| Compound | Space group | System | Method | Remark | Result |
|---|---|---|---|---|---|
| C20H32MnN6O12 | P-1 | O vacancy | ML-DD-RSH-CAM | further charges may be stable | transition level ε(+/0) measured from the VBM 2.16 eV |
| Cs$_{2}$PaI$_{6}$ (cesium protactinium iodide) | Fm-3m, No. 225 | - | ML-DFT-HSE06 | - | predicted VBM–CBM gap 3.02 eV |